# Learned estimates of DFT results for real and hypothetical materials (not simulated directly)

junction between gallium nitride and Mg₀.₃₁₂₅Cd₀.₀₆₂₅Zn₀.₆₂₅O, strained to AlN (0001)
functional: ML-HSE06 + spin-orbit coupling
remark: this method failed a lab check
CBO (Mg₀.₃₁₂₅Cd₀.₀₆₂₅Zn₀.₆₂₅O − GaN): -0.19 eV

Sr₅Ti₂N₆ [P1̄, No. 2]
functional: ML-r2SCAN meta-GGA
ε(0): 17.4